Approximate values from a learned model for possibly hypothetical materials (not simulated directly)

tetragonal Sr<sub>3</sub>Zr<sub>12</sub>Pt (P4/mmm)
functional: ML-r2SCAN
plasmonic figure of merit −ε′/ε″ at 633 nm: 0.2

orthorhombic SnAuGa (Pnma)
functional: ML-r2SCAN
plasmonic figure of merit −ε′/ε″ at 633 nm: 0.7